Output of a DFT surrogate for known or invented materials (not calculations):

amorphous Ga63Ti37 oxynitride with 40% N / ML-r²SCAN (remark: a learned potential made the glass) / estimated gap with tail states 2.30 eV
amorphous H51B20Pd17O12 at 2.335 g/cm³ / ML-r²SCAN (remark: a learned potential made the glass) / static dielectric constant 11.2
junction between LaAl$_x$Sc$_{1-x}$O$_3$ (x = 0.5) and PbTiO$_3$ on KTaO$_3$(001) / an ML model of a dielectric-dependent hybrid with spin–orbit coupling (remark: this method failed a lab check) / electron barrier from the first layer into the second -2.82 eV
junction between In$_x$Ga$_{1-x}$As (x = 0.375) and Al$_{0.5}$Ga$_{0.5}$As$_{0.5625}$Sb$_{0.4375}$ on GaAs(001) / ML-HSE06 with spin–orbit coupling (remark: this method failed a lab check) / hole barrier from the first layer into the second -0.23 eV
AlCsTe$_3$ [#14], Cs–Al exchange defect, charge: 0 / ML-r²SCAN+rVV10 / energy to exchange two nearby atoms 2.75 eV
Rh(001)–FeB-structured TiB(210) interface / ML-r²SCAN+rVV10 (remark: this method failed a lab check) / work of separation 5.47 J/m²
HfGa$_3$LaCa$_2$Ge$_2$O$_{14}$ [#5] / ML-HSE06 / energy of formation -2.56 eV per atom
film of monoclinic MnPS$_3$(001) on orthorhombic BaPdS$_2$(110) / ML-r²SCAN+rVV10 with HSE06 band edges / valence offset (film less substrate) -1.93 eV
corundum-type Nb$_2$Mg$_4$O$_9$, Cl-for-O substitution (Cl$_{\mathrm{O}}$) / ML-r²SCAN with HSE06 band edges (remark: further charges may be stable) / transition level above valence band (0/-1) 4.55 eV
monoclinic barium orthotitanate, Si-for-O substitution (Si$_{\mathrm{O}}$) / ML-r²SCAN with HSE06 band edges (remark: further charges may be stable) / transition level above valence band (0/-1) 3.72 eV
CuSr$_2$O$_2$Br [#166], T = 300 K / ML-r²SCAN / isotopically pure lattice thermal conductivity 5.5 W/(m K)
Cu(Au) alloy at 700 K / ML-r²SCAN / free energy of segregation to grain boundaries -0.32 eV
Sc6Ir6PdAu2 [P-3] / ML-r²SCAN / estimated band gap 0.00 eV
amorphous As7Se67Te26 / ML-r²SCAN+rVV10 (remark: a learned potential made the glass) / Young's modulus 14.6 GPa
SnCd$_{14}$Na$_9$Se$_{28}$ [#57] / ML-r²SCAN+rVV10 / shear modulus 15.6 GPa
WZn$_2$O$_5$ [#44], T = 300 K / ML-r²SCAN / isotopically pure lattice thermal conductivity 3.9 W/(m K)
Ni$_5$V$_2$ [#127], (001)-oriented surface / ML-r²SCAN / work function 4.74 eV
C$_{14}$H$_{12}$F$_2$MgO$_6$ [#14] / ML-r²SCAN+rVV10 / hole mass 12.5 m_e
Cu$_3$B$_3$PdC$_5$ [#44] / ML-r²SCAN / resistivity at 300 K 16.4 μΩ cm
a-(Ga$_2$O$_3$)$_{0.46}$(Al$_2$O$_3$)$_{0.27}$(P$_2$O$_5$)$_{0.27}$ / ML-r²SCAN+rVV10 (remark: a learned potential made the glass) / density 3.64 g/cm³
Pd(Bi) alloy at 550 K / ML-r²SCAN / free energy of segregation to grain boundaries -0.42 eV
EuCd$_2$SnS$_4$ [#121], (102)-oriented surface / ML-r²SCAN / surface energy 0.37 J/m²
Ti$_2$Al$_2$SrO$_8$ [#147] / ML-HSE06 / electronic permittivity 2.75
Au$_5$Pt$_3$Fe$_4$La$_2$Li$_5$ [#47] / ML-r²SCAN / shear modulus 34.8 GPa